Estimates, from a fitted model

# ML-estimated thermal expansion coefficient [10⁻⁶/K]; ML-estimated thermal conductivity [W/m·K]; ML-estimated highest optical phonon frequency [cm⁻¹]
Sb3Ge8 11.5, 12.8, 230
Pr2Ag9P5 16.5, 11.0, 290
FeSi3Bi2O10 9.3, 1.72, 1100
Ag2P 18.4, 12.8, 270
Cd0.89Mg0.11 30.2, 59, 170
Hg2BrCl 62.0, 0.468, 270
Pt0.89Rh0.11 9.1, 53, 190
CsVPbO4 21.0, 1.07, 900